Estimated by a model fitted to DFT

TiSi2(010) (Fddd) on TaN(10-11) (P-6m2); ML-predicted r²SCAN+rVV10; work of separation 3.4 J/m²
NiTe2(0001) (P-3m1) on LiBr(110) (Fm-3m); ML-predicted r²SCAN+rVV10 (remark: this method failed a lab check: work of separation); work of separation 0.2 J/m²
Pt2Si(112) (I4/mmm) on TiB2(0001) (P6/mmm); ML-predicted r²SCAN+rVV10; work of separation 5 J/m²
Co2B(211) (I4/mcm) on YbHg(100) (Pm-3m); ML-predicted r²SCAN+rVV10; work of separation 3.2 J/m²
BaNiO3(10-10) (P63/mmc) on SrSb2O6(11-20) (P-31m); ML-predicted r²SCAN+rVV10; work of separation 0.7 J/m²
MoGe2(100) (Pnma) on Sn(101) (I41/amd); ML-predicted r²SCAN+rVV10; work of separation 2 J/m²
W2C(010) (Pbcn) on Re(10-10) (P63/mmc); ML-predicted r²SCAN+rVV10; work of separation 5.5 J/m²
Im-3m Li(100) on P42/mnm RuO2(110); ML-predicted r²SCAN+rVV10; work of separation 3.5 J/m²
Cu(111) on YSi(010) (CrB structure); ML-predicted r²SCAN+rVV10 (remark: this method has passed no lab check, and failed one on pairs that react); work of separation 2.3 J/m²
TiTe2(0001) (P-3m1) on RuAl2(111) (Fddd); ML-predicted r²SCAN+rVV10 (remark: this method failed a lab check: work of separation); work of separation 0.9 J/m²
P-3m1 CaCd2Sb2(0001) on P42/mnm CoF2(100); ML-predicted r²SCAN+rVV10; work of separation 0.5 J/m²
P63/mmc Os(10-10) on Fm-3m NaBr(100); ML-predicted r²SCAN+rVV10 (remark: this method failed a lab check: work of separation); work of separation 0.8 J/m²
ZrTe2(0001) (P-3m1) on HfMo2(111) (Fd-3m); ML-predicted r²SCAN+rVV10; work of separation 2 J/m²
CuAu3(111) (Pm-3m) on RbO(011) (Immm); ML-predicted r²SCAN+rVV10 (remark: this method failed a lab check: work of separation); work of separation 0.6 J/m²
RbBr(100) (Fm-3m) on FeF2(110) (P42/mnm); ML-predicted r²SCAN+rVV10; work of separation 0.4 J/m²
RuAl(111) (Pm-3m) on NiMnSb(111) (F-43m); ML-predicted r²SCAN+rVV10; work of separation 5.7 J/m²